Estimated by a model fitted to DFT

Pnma Pt2Ge3(201) on Pm-3m YZn(100) by estimated r²SCAN+rVV10 -> interfacial work of separation 3.11 J m⁻²